Estimated by a model fitted to DFT

At the ML-predicted r2SCAN level, Ag interstitial in charge state -1 in Si2N2O (orthorhombic) shows an energy barrier for diffusion (excluding formation) of 0.44 eV.
According to ML-predicted HSE06, the 1NN complex of K occupying one Ga site with Fe at a site normally held by Ga in cubic GaP (remark: shallow levels aren't counted) has a transition level above valence band (-2/-3) of 1.64 eV.